Calculated results with some random noise added

Compound; Case; Method; Remark; Result
3C-SiC; vacancy-assisted As on Si sites (with V_Si) [+1]; approximate r2SCAN; "In r2SCAN the search met a form with two or more host atoms on other elements' sites, 2.7 eV under the path's top; The program warned of excitonic_instability at the lowest form or on the highest hop, so an electronic state may not be the lowest; At the highest saddle the closed shell isn't the lowest electronic state; If the spin changes on the way, to 2 unpaired electrons, the barrier in r2SCAN could be as low as 5.59 eV; If the spin changes on the way, to 2 unpaired electrons, the barrier in HSE06 could be as low as 6.25 eV"; migration barrier (in all three dimensions) 5.88 eV
Y3Al5O12; Ta on interstitial sites, q = +2, garnet, unpaired electrons: 1; approximate HSE06; By the program's test, r2SCAN's top is a crossing of two electronic states, and not a smooth saddle; kinetic barrier to long-range diffusion (in all three dimensions) 2.29 eV
α-quartz SiO2; interstitial H atom, q = +1; approximate HSE06; -; rate-limiting migration barrier (along [0 0 1]) 0.55 eV
anatase TiO2; interstitial P carrying total charge +5; approximate HSE06; -; activation energy for migration (in all three dimensions) 2.89 eV